# Machine-learning estimates for materials that may not exist (not calculations)

Calculations on F-43m YNiBi(110) on I4/mcm SrS2(112), fit 4 with ML-r²SCAN+rVV10 with HSE06 band edges yield an Ev(YNiBi) - Ev(SrS2) of 1.46 eV. Calculations on P63/mmc LaSeF(10-10) on I41/a SrMoO4(001) with ML-r²SCAN+rVV10 with HSE06 band edges yield an Ev(LaSeF) - Ev(SrMoO4) of 2.94 eV. Calculations on the CuAlTe2(001) (I-42d)/CsICl2(11-20) (R-3m) heterojunction, fit 3 with ML-r²SCAN+rVV10 with HSE06 band edges yield an Ev(CuAlTe2) - Ev(CsICl2) of 0.85 eV. With ML-r²SCAN+rVV10 with HSE06 band edges, we obtain for the GaN(10-10) (P63mc)/InAs(110) (F-43m) heterojunction an Ev(GaN) - Ev(InAs) of -1.39 eV. With ML-r²SCAN+rVV10 with HSE06 band edges, we obtain for Imma BaPbO3(110) on P21/c La2Si2O7(011) an Ev(BaPbO3) - Ev(La2Si2O7) of 0.37 eV. With ML-r²SCAN+rVV10 with HSE06 band edges, we obtain for R-3m B(10-11) on R-3m RbLaO2(10-14), fit 2 an Ev(B) - Ev(RbLaO2) of 2.83 eV. Calculations on the Al2O3(11-23) (R-3c)/CuGaSe2(110) (I-42d) heterojunction with ML-r²SCAN+rVV10 with HSE06 band edges yield an Ev(Al2O3) - Ev(CuGaSe2) of -3.25 eV. With ML-r²SCAN+rVV10 with HSE06 band edges, we obtain for the RbHoO2(0001) (R-3m)/FeSe2(001) (Pnnm) heterojunction (remark: 4f levels left out) an Ev(RbHoO2) - Ev(FeSe2) of 0.18 eV. With ML-r²SCAN+rVV10 with HSE06 band edges, we obtain for the Te(10-10) (P3121)/InPO4(010) (Cmcm) heterojunction an Ev(Te) - Ev(InPO4) of 3.68 eV. With ML-r²SCAN+rVV10 with HSE06 band edges, we obtain for the Ba2ZnN2(001) (I4/mmm)/CuAlS2(101) (I-42d) heterojunction an Ev(Ba2ZnN2) - Ev(CuAlS2) of 2.18 eV. Calculations on the PbSe(100) (Fm-3m)/Na2O(111) (Fm-3m) heterojunction with ML-r²SCAN+rVV10 with HSE06 band edges yield an Ev(PbSe) - Ev(Na2O) of 0.77 eV. Calculations on the Rb2P3(001) (Fmmm)/4H SiC(10-10) heterojunction with ML-r²SCAN+rVV10 with HSE06 band edges yield an Ev(Rb2P3) - Ev(SiC) of 1.85 eV. With ML-r²SCAN+rVV10 with HSE06 band edges, we obtain for P-3m1 HfS2(0001) on Pnma CaTiO3(001) an Ev(HfS2) - Ev(CaTiO3) of 0.43 eV. With ML-r²SCAN+rVV10 with HSE06 band edges, we obtain for the SrCu2O2(100) (I41/amd)/SrO(100) (Fm-3m) heterojunction an Ev(SrCu2O2) - Ev(SrO) of 1.19 eV. With ML-r²SCAN+rVV10 with HSE06 band edges, we obtain for the HfS2(0001) (P-3m1)/Ba3P2O8(01-15) (R-3m) heterojunction an Ev(HfS2) - Ev(Ba3P2O8) of 0.66 eV. Calculations on the ScAlN2(110) (Pmc21) [wurtzite (10-10)]/Ba2NF(10-14) (R-3m) heterojunction with ML-r²SCAN+rVV10 with HSE06 band edges yield an Ev(ScAlN2) - Ev(Ba2NF) of -0.83 eV.